Calculated results with some random noise added

| Compound | Space group | Case | Theory | Remark | Result |
|---|---|---|---|---|---|
| Hf0.5Zr0.5O2 in hafnia's polar orthorhombic form, with Hf and Zr in alternate (001) planes | - | La on Zr's site next to Y on Hf's site | approximate HSE06 | the host may rearrange around La_Zr–Y_Hf(+1) | ε(+1/0) above the valence band maximum -0.03 eV |
| beta-Si3N4 | - | phosphorus replacing a silicon atom paired with interstitial oxygen | approximate HSE06 | the host may rearrange around P_Si–O_i(-3) | thermodynamic -1/-3 level above the valence band 4.74 eV |
| InGaZnO4 | P2/m | Zn at a Ga site beside a Ga_Zn substitution, an ordered alloy | approximate HSE06 | - | transition level for +1/0 relative to the VBM -0.02 eV |
| cubic Y2O3 | Ia-3 | Si atom occupying an Y site | approximate HSE06 | - | thermodynamic +1/-1 level above the valence band 4.32 eV |
| wurtzite GaN | P63mc | Li on Ga's site | approximate HSE06 | - | position of the +1/0 level above the VBM 0.07 eV |
| hexagonal La2O3 | P-3m1 | vacant O site beside an O vacancy | approximate HSE06 | v_O–v_O(+4) may not be converged | +4/+3 ionization level above the VBM 3.26 eV |
| w-AlN | - | B on Al's site next to a vacancy of Al | approximate HSE06 | B_Al–v_Al can rearrange into a lower defect | ε(0/-1) referenced to the valence band edge 2.01 eV |
| monoclinic HfO2 | - | La on Hf's site next to Mg on Hf's site | approximate HSE06 | the host may rearrange around La_Hf–Mg_Hf(0); the host may rearrange around La_Hf–Mg_Hf(-1) | transition level above valence band (0/-1) 0.7 eV |
| monoclinic ZrO2 | - | Sc_Zr substitutional defect and the Ge-on-Zr substitution on neighbouring sites | approximate HSE06 | the host may rearrange around Ge_Zr–Sc_Zr(+1) | +1/0 charge-state transition energy above the VBM 0.44 eV |
| diamond-cubic Ge | - | C_Ge-V_Ge pair | approximate HSE06 | at or just beyond a band edge in HSE06 | transition level above valence band (-3/-4) 0.82 eV |
| zinc-blende AlAs | - | vacant As site in the first coordination shell of Be substituting for Al | approximate HSE06 | the host may rearrange around Be_Al–v_As(-2) | ε(-1/-2) referenced to the valence band edge 1.53 eV |
| silicon | - | extra, interstitial H atom beside Au at a Si site | approximate HSE06 | at or just beyond a band edge in HSE06 | transition level for +2/+1 relative to the VBM 0 eV |
| α-Al2O3 | - | complex of a N_O substitution and substitutional nitrogen on the oxygen sublattice | approximate HSE06 | - | ε(-1/-2) above the valence band maximum 3.09 eV |
| monoclinic Ga2O3 | - | C substituting for O next to Zr substituting for Ga | approximate HSE06 | - | thermodynamic charge transition level (+1/-1) from the valence band 3.41 eV |
| h-BN | P63/mmc | first-neighbour pair formed by N occupying one B site and an empty B lattice site | approximate HSE06 | - | location of ε(-1/-2) above the valence band edge 4.18 eV |
| rutile SnO2 | - | nearest-neighbor pair of a missing tin atom and fluorine in place of one oxygen atom | approximate HSE06 | the host may rearrange around F_O–v_Sn(0); F_O–v_Sn can rearrange into a lower defect | E(0/-2) − E_VBM 1.81 eV |
| 3C-SiC | F-43m | B on C's site next to P on Si's site | approximate HSE06 | - | location of ε(+1/0) above the valence band edge -0.06 eV |